According to ML-r2SCAN, hexagonal Ta$_4$ScC$_2$P (space group P$\bar{6}$m2, No. 187) has an energy of the lowest plasmon mode of 21.8 eV.
According to ML-r2SCAN, tetragonal YNb$_2$CoNi (space group I4, No. 79) has an energy of the lowest plasmon mode of 15.0 eV.
According to ML-r2SCAN, ScHf4TaSi4 (space group P4/mnc) has an energy of the lowest plasmon mode of 18.6 eV.
At the ML-r2SCAN level, tetragonal MgGaSn$_2$ (space group P4/mmm, No. 123) shows an energy of the lowest plasmon mode of 13.2 eV.
At the ML-r2SCAN level, La2Mo2C3 (space group C2/m) shows an energy of the lowest plasmon mode of 14.4 eV.
According to ML-r²SCAN+rVV10, tetragonal Sr$_4$ZnSi (space group P4/mmm, No. 123) has an energy of the lowest plasmon mode of 9.6 eV.
At the ML-r2SCAN level, GaHfZrMn (space group P4mm) shows an energy of the lowest plasmon mode of 16.3 eV.
At the ML-r2SCAN level, orthorhombic Sr$_2$PdGa$_2$ (space group Pmmm, No. 47) shows an energy of the lowest plasmon mode of 10.8 eV.
According to ML-r2SCAN, PdCoSn (space group F-43m) has an energy of the lowest plasmon mode of 13.8 eV.
According to ML-r2SCAN, tetragonal CaLaRh$_5$Ge$_2$ (space group P4/mmm, No. 123) has an energy of the lowest plasmon mode of 12.9 eV.
At the ML-r2SCAN level, trigonal BaOsMg$_2$Sn$_2$ (space group P$\bar{3}$m1, No. 164) shows an energy of the lowest plasmon mode of 11.9 eV.
According to ML-r²SCAN+rVV10, CaY2ZrAs4 (space group P2/m) has an energy of the lowest plasmon mode of 16.3 eV.
At the ML-r2SCAN level, BaPdPtSn2 (space group I-4m2) shows an energy of the lowest plasmon mode of 11.3 eV.
According to ML-r2SCAN, rhombohedral Li$_3$Pt$_2$ (space group R$\bar{3}$m, No. 166) has an energy of the lowest plasmon mode of 10.4 eV.
According to ML-r2SCAN, orthorhombic Ca$_2$ScCu (space group Pnma, No. 62) has an energy of the lowest plasmon mode of 10.2 eV.
According to ML-r²SCAN+rVV10, GaSb5 (space group P3m1) has an energy of the lowest plasmon mode of 15.6 eV.
At the ML-r2SCAN level, ScIrGa (space group P-62m) shows an energy of the lowest plasmon mode of 15.2 eV.
At the ML-r2SCAN level, Dy2YCo4Cu8Au3 (space group Cmcm) shows an energy of the lowest plasmon mode of 11.7 eV.
According to ML-r2SCAN, tetragonal Zr$_4$PdAl (space group I422, No. 97) has an energy of the lowest plasmon mode of 16.1 eV.
According to ML-r2SCAN, CaRh2La3 (space group P6/mmm) has an energy of the lowest plasmon mode of 10.3 eV.
At the ML-r2SCAN level, Mo2Ru7W9 (space group R-3m) shows an energy of the lowest plasmon mode of 12.4 eV.
According to ML-r2SCAN, CuBi4B6Pt8Se (space group P-4m2) has an energy of the lowest plasmon mode of 16.9 eV.
At the ML-r2SCAN level, cubic CaRh$_3$Hg (space group Pm$\bar{3}$m, No. 221) shows an energy of the lowest plasmon mode of 9.8 eV.
According to ML-r2SCAN, hexagonal LaAg$_2$B (space group P6$_2$22, No. 180) has an energy of the lowest plasmon mode of 10.6 eV.